# ML estimates for materials that may not exist (not first-principles results)

Cu6Zn3Sn3Se4S8 in Cm, H_i center by an ML model of the study of a defect (r2SCAN, against HSE06's band edges) (remark: further charges may be stable) → defect's formation energy in mid-gap, under the growth that favours it 1.42 eV
germanium disulfide (GeS2) in Fdd2, As_Ge center, in the growth that favours it most by ML-r2SCAN+rVV10 with HSE06 band edges (remark: further charges may be stable) → formation energy with Fermi level in mid gap 1.03 eV